All values below are estimates from a machine-learned model of what the named method would give, not calculations or measurements. Some random noise has been added.

We consider the Pd interstitial at the interface of silicon(111) with an overlayer of Rh2Sn (remark: an idealized interface), for which the ML-predicted DFT-r2SCAN interface segregation energy (lowest-energy interface site minus semiconductor bulk site) is -2.3 eV.
As for the dopant-decorated vacancy PV in silicon-I with the Fe interstitial attached (remark: all defects neutral), the interstitial-to-cluster binding energy with ML-predicted DFT-HSE06 comes out at 4.03 eV.
For a system consisting of a pair made of substitutional Fe on the Hf site and the S interstitial (Fe_Hf–S_i) in Hf1 O2 (Pca2_1), the ML-predicted DFT-HSE06 pair binding energy (neutral pair from neutral constituents, energy released on pairing) is 4.3 eV.
Property: complex binding energy (neutral pair from neutral constituents, positive means attraction); system: interstitial boron complexed with interstitial fluorine (Bᵢ–Fᵢ) in hexagonal La₂O₃; ML-predicted DFT-HSE06 value: 4.75 eV.
If ML-predicted DFT-r2SCAN is used for silver(111) bonded to Al-terminated Ti2AlC(0001) with 9.3e14 C atoms per square centimetre in between (remark: not checked against measurements), the resulting work of separation (relaxed, with the impurity staying on whichever surface gives the lower energy) is 0.7 J/m^2.
For reference, the ML-predicted DFT-HSE06 neutral-state binding energy for a single Zr adatom in the first coordination shell of a single Zr adatom in monolayer tungsten disulfide is 3.99 eV.
For an interstitial Ni atom at the interface that germanium(100) forms with strontium monosilicide (remark: an idealized interface), the segregation energy at the ML-predicted DFT-r2SCAN level of theory is -2.0 eV.
The ML-predicted DFT-HSE06 number for the neutral-interstitial binding energy of Zr at an interstitial site added to the vacancy-centred BeV cluster in diamond-cubic Ge (Fd-3m) is 3.1 eV.
